Approximate values from a learned model:

[ML-r2SCAN meta-GGA] Ba2Zn(BO3)2 in R-3m: bulk elastic modulus = 101 GPa